Mn0.96Cd0.04Te shows an ML-estimated static dielectric constant of around 14.3.
As for Be₃V₂H₄O₁₀, its ML-estimated volume per atom is 9.91 Å³ per atom.